Surrogate-model predictions:

ML-HSE gives Zn2CdCo2PbF12 (space group P-31c, No. 163) an estimated energy gap of 4.51 eV.
ML-HSE gives lanthanum metaborate (LaB3O6) (space group Pca21, No. 29) an estimated energy gap of 7.26 eV.
ML-HSE gives NaAc3CdO6 (space group R3m, No. 160) an estimated energy gap of 3.22 eV.
ML-DD-r2SCANH with spin-orbit coupling predicts that Na4Lu3In(As2S6)4 (space group R3) has an estimated energy gap of 3.36 eV.
an ML model of an optimally tuned hybrid with spin-orbit coupling gives Sr2MgMoO6 (space group P21/c) an estimated energy gap of 4.20 eV.
ML-HSE predicts that Ca2Ga4Si5O18 (space group Cccm, No. 66) has an estimated energy gap of 6.05 eV.
ML-HSE predicts that Zr4MoRu3 (space group P4/mmm, No. 123) has an estimated energy gap of 0.00 eV.
ML-HSE gives Ca4Co4Po3TeO24 (space group P1, No. 1) an estimated energy gap of 2.23 eV.
ML-HSE gives Ac4Sn2Ru3SeS15 (space group P31m, No. 157) an estimated energy gap of 1.19 eV.
ML-DD-r2SCANH with spin-orbit coupling gives Sr2MgBiP (space group Cmc21) an estimated energy gap of 1.38 eV.
ML-HSE predicts that BaLaAgS3 (space group Cmcm, No. 63) has an estimated energy gap of 2.73 eV.
ML-HSE predicts that Ti6GeS18 (space group R-3m) has an estimated energy gap of 0.00 eV.
ML-HSE predicts that K4Re2OCl10 (space group I4/mmm) has an estimated energy gap of 2.54 eV.
ML-HSE predicts that HgB2O3F2 (space group P31m, No. 157) has an estimated energy gap of 4.36 eV.
ML-HSE gives C3H4N6O (space group P21/c, No. 14) an estimated energy gap of 4.15 eV.
ML-HSE gives InGeTe (space group R-3m, No. 166) an estimated energy gap of 0.52 eV.